Estimated by a model fitted to DFT

According to ML-predicted HSE06, Cl in interstitial configuration [+3] in In2O3 (bixbyite) has a long-range migration barrier of 1.77 eV.